Ag2CdGeS4 (Pmn21), Co on Ge's site, in the growth that favours it most / ML-r²SCAN with HSE06 band edges (remark: further charges may be stable) / defect formation energy E^f for a mid-gap Fermi level 1.14 eV
Zr₃O₃N₂ (Cmcm), Sb at the Zr position (Sb_{Zr}) / an ML model of the study of a defect (r²SCAN, against HSE06's band edges) (remark: further charges may be stable) / E_f(defect) at EF = (EV + EC)/2 for the most favorable chemical potentials 2.15 eV
CuGeSiS (R3m), Ni at the Cu position (Ni_{Cu}), at the allowed chemical potentials that minimize its formation energy / ML-r²SCAN with HSE06 band edges (remark: further charges may be stable) / defect formation energy E^f for a mid-gap Fermi level 1.02 eV
Li₂BeSiS₄ (I4̄), As at the S position (As_{S}) / an ML model of the study of a defect (r²SCAN, against HSE06's band edges) (remark: further charges may be stable) / E_f(defect) at EF = (EV + EC)/2 for the most favorable chemical potentials 1.65 eV